## Cu2GeHg2O5 (P1)
ML-r²SCAN+rVV10 results
highest magnetic moment on any atom: 0.56 μB

## Cs24O28ReSr7 (P1)
ML-hybrid DFT (HSE06) results
highest magnetic moment on any atom: 0.43 μB

## Co2Mn3Pd3Ti8 (Pmmm)
ML-DFT (r2SCAN) results
highest magnetic moment on any atom: 1.61 μB

## Al4Co7Si (Immm)
ML-DFT (r2SCAN) results
highest magnetic moment on any atom: 1.10 μB